{"compound": "Ba-Ca-Ag-Zn compound BaCaAgZn", "space_group": "F-43m", "method": "ML-DFT (r2SCAN)", "free-carrier plasma frequency [eV]": 4.6}
{"compound": "vanadium arsenide (VAs)", "space_group": "P6_3/mmc", "method": "ML-DFT (r2SCAN)", "plasma energy ħω_p (r2SCAN) [eV]": 2.0}
{"compound": "Ir-Hf-Al compound Ir2HfAl", "space_group": "P4/mmm", "method": "ML-DFT (r2SCAN)", "free-carrier plasma frequency [eV]": 5.8}
{"compound": "Fe-Pd compound Fe7Pd6", "space_group": "Pbam", "method": "ML-DFT (r2SCAN)", "free-carrier plasma frequency [eV]": 5.1}
{"compound": "Sr-Pt-Bi compound Sr6PtBi2", "space_group": "P-62m", "method": "ML-r2SCAN+rVV10", "free-carrier plasma frequency [eV]": 1.2}
{"compound": "strontium rhenium oxide (Sr5Re5O17)", "space_group": "Pnnm", "method": "ML-DFT (r2SCAN)", "free-carrier plasma frequency [eV]": 1.7}
{"compound": "Pd-Ag-Zn compound Pd9AgZn2", "space_group": "P4/mmm", "method": "ML-DFT (r2SCAN)", "free-carrier plasma frequency [eV]": 5.2}
{"compound": "silver manganese indium selenide (AgMnIn4Se8)", "space_group": "R3m", "method": "ML-DFT (r2SCAN)", "free-carrier plasma frequency [eV]": 1.3}
{"compound": "Ta4Cr2Ge9Mo12C6", "space_group": "P42/nnm", "method": "ML-DFT (r2SCAN)", "free-carrier plasma frequency [eV]": 2.8}
{"compound": "Hf10TiMnTe8", "space_group": "P4mm", "method": "ML-DFT (r2SCAN)", "free-carrier plasma frequency [eV]": 2.5}
{"compound": "Ca6Mn4Co5Sn7Ru", "space_group": "C2/m", "method": "ML-DFT (r2SCAN)", "free-carrier plasma frequency [eV]": 1.8}
{"compound": "Sc6SnAs2Au3", "space_group": "P21/m", "method": "ML-DFT (r2SCAN)", "free-carrier plasma frequency [eV]": 2.4}